Surrogate-model predictions

cubic TmAu(110)/cubic YN(100) stack by surrogate r²SCAN+rVV10 (remark: this method failed a lab check: work of separation) => interface separation energy 1.61 J/m2
cubic ZnSe(100)/cubic InP(110) stack by surrogate r²SCAN+rVV10 => interface separation energy 0.61 J/m2
cubic LiZn(111)/cubic ZnS(111)A stack by surrogate r²SCAN+rVV10 (remark: this method failed a lab check: work of separation) => interface separation energy 1.24 J/m2
Pm-3m LaPb3(111) on C2/m Nb2Se(100) by surrogate r²SCAN+rVV10 => interface separation energy 1.37 J/m2
cubic Nb$_{3}$Pt(100)/L12 ThRh$_{3}$(100) stack by surrogate r²SCAN+rVV10 => interface separation energy 5.64 J/m2
orthorhombic Ti$_{9}$Se$_{2}$(100)/orthorhombic Rb$_{2}$Se$_{3}$(110) stack by surrogate r²SCAN+rVV10 (remark: this method failed a lab check: work of separation) => interface separation energy 1.98 J/m2
Ta(110) on BeAl2O4(101) (olivine structure) by surrogate r²SCAN+rVV10 (remark: this method failed a lab check: a work of adhesion's change between two substrates) => work of interfacial separation per unit area 2.17 J/m2
MgGa$_{2}$O$_{4}$(001) (spinel structure)–Al(111) interface by surrogate r²SCAN+rVV10 (remark: this method failed a lab check: a work of adhesion's change between two substrates) => work of interfacial separation per unit area 0.73 J/m2
cubic Fe(110)/tetragonal Ba$_{2}$PbO$_{4}$(112) stack by surrogate r²SCAN+rVV10 (remark: this method failed a lab check: work of separation) => interface separation energy 2.6 J/m2
tetragonal Ba$_{2}$ZnN$_{2}$(101)/trigonal HfS$_{2}$(0001) stack by surrogate r²SCAN+rVV10 => interface separation energy 0.66 J/m2
cubic YSb(100)/cubic Ti$_{2}$C(100) stack by surrogate r²SCAN+rVV10 => interface separation energy 2.09 J/m2
Pb(111) on NbC(001) (rock salt structure) by surrogate r²SCAN+rVV10 (remark: this method has passed no lab check, and failed one on pairs that react) => work of interfacial separation per unit area 0.95 J/m2
HfSi(210) (FeB structure)–Ti(0001) interface by surrogate r²SCAN+rVV10 (remark: this method has passed no lab check, and failed one on pairs that react) => work of interfacial separation per unit area 3.85 J/m2
trigonal HfS$_{2}$(0001)/trigonal SiO$_{2}$(10$\bar{1}$0) stack by surrogate r²SCAN+rVV10 => interface separation energy 0.85 J/m2
β-SiB$_{3}$(100)/cubic GeTe(110) stack by surrogate r²SCAN+rVV10 => interface separation energy 2.11 J/m2
cubic Yb(100)/L12 ThRh$_{3}$(110) stack by surrogate r²SCAN+rVV10 => interface separation energy 3.24 J/m2
TiSi$_{2}$(010) (Fddd)/tetragonal CuAu(110) stack by surrogate r²SCAN+rVV10 => interface separation energy 2.74 J/m2
cubic YbHg(100)/NiAs-type RhTe(10$\bar{1}$1) stack by surrogate r²SCAN+rVV10 => interface separation energy 2.64 J/m2
cubic LaB$_{6}$(111)/orthorhombic Li$_{2}$PdO$_{2}$(011) stack by surrogate r²SCAN+rVV10 (remark: this method failed a lab check: work of separation) => interface separation energy 1.03 J/m2
cubic Mo$_{3}$Ge(110)/rhombohedral CsGeI$_{3}$(11$\bar{2}$0) stack by surrogate r²SCAN+rVV10 (remark: this method failed a lab check: work of separation) => interface separation energy 2.04 J/m2
cubic Pd$_{3}$Sn(110)/fcc Rh(111) stack by surrogate r²SCAN+rVV10 => interface separation energy 3.37 J/m2
Pb-ended PbTiO$_{3}$(100) (tetragonal perovskite structure)–Ta(110) interface by surrogate r²SCAN+rVV10 (remark: this method failed a lab check: a work of adhesion's change between two substrates) => work of interfacial separation per unit area 1.58 J/m2
cubic Cu$_{3}$Au(100)/cubic CsH(110) stack by surrogate r²SCAN+rVV10 (remark: this method failed a lab check: work of separation) => interface separation energy 0.98 J/m2
orthorhombic YGe(001)/rutile IrO$_{2}$(101) stack by surrogate r²SCAN+rVV10 => interface separation energy 3.17 J/m2